Learned estimates of DFT results for known or invented materials (not simulated directly):

[ML-r2SCAN meta-GGA] non-crystalline B-Fe-Co-C (39 at.% Fe, 9 at.% Co and 9 at.% C, balance B) (remark: a learned potential made the glass): ΔE_form = 0.08 eV per atom
[ML-r2SCAN meta-GGA] a-Li-Ta-Ge (22 at.% Ta and 20 at.% Ge, balance Li) (remark: a learned potential made the glass): ΔE_form = -0.09 eV per atom
[ML-r²SCAN+rVV10] non-crystalline P-Te-Se-Sb (36 at.% Te, 22 at.% Se and 5 at.% Sb, balance P) (remark: a learned potential made the glass): ΔE_form = 0.09 eV per atom
[ML-r2SCAN meta-GGA] amorphous Fe82Ta18 (remark: a learned potential made the glass): ΔE_form = 0.13 eV per atom
[ML-r²SCAN+rVV10] amorphous Sb4S66Te30 (remark: a learned potential made the glass): ΔE_form = 0.12 eV per atom
[ML-r²SCAN+rVV10] non-crystalline Ge-Sb-Sn (8 at.% Sb and 7 at.% Sn, balance Ge) (remark: a learned potential made the glass): ΔE_form = 0.19 eV per atom
[ML-r²SCAN+rVV10] amorphous Si81Na13Al6 oxide (remark: a learned potential made the glass): ΔE_form = -2.95 eV per atom
[ML-r²SCAN+rVV10] non-crystalline Se-In (8 at.% In, balance Se) (remark: a learned potential made the glass): ΔE_form = -0.02 eV per atom
[ML-r²SCAN+rVV10] a-Ta-Sb-In (30 at.% Sb and 14 at.% In, balance Ta) (remark: a learned potential made the glass): ΔE_form = 0.11 eV per atom
[ML-r²SCAN+rVV10] amorphous Al52Hf38La10 oxide (remark: a learned potential made the glass): ΔE_form = -3.50 eV per atom
[ML-r²SCAN+rVV10] amorphous Sb33Ge12Te42Se13 (remark: a learned potential made the glass): ΔE_form = -0.01 eV per atom
[ML-r²SCAN+rVV10] non-crystalline silicon zinc calcium oxide (Zn/(Si+Zn+Ca) = 0.15, Ca/(Si+Zn+Ca) = 0.11) (remark: a learned potential made the glass): ΔE_form = -2.86 eV per atom
[ML-r2SCAN meta-GGA] amorphous Si69Zr12B19 (remark: a learned potential made the glass): ΔE_form = 0.12 eV per atom
[ML-r²SCAN+rVV10] amorphous Al89Si8Hf3 oxide (remark: a learned potential made the glass): ΔE_form = -3.22 eV per atom
[ML-r²SCAN+rVV10] non-crystalline niobium titanium silicon oxide (Ti/(Nb+Ti+Si) = 0.26, Si/(Nb+Ti+Si) = 0.26) (remark: a learned potential made the glass): ΔE_form = -2.97 eV per atom
[ML-r²SCAN+rVV10] non-crystalline hafnium barium aluminum silicon oxide (Ba/(Hf+Ba+Al+Si) = 0.2, Al/(Hf+Ba+Al+Si) = 0.11, Si/(Hf+Ba+Al+Si) = 0.07) (remark: a learned potential made the glass): ΔE_form = -3.57 eV per atom